Machine-learning estimates for real and hypothetical materials

* Fr4BeSnGe2 (I-4): ML-r²SCAN+rVV10 energy of cohesion 2.57 eV atom⁻¹
* MnZn3Ni8Ge4 (P1): ML-r2SCAN energy of cohesion 3.98 eV atom⁻¹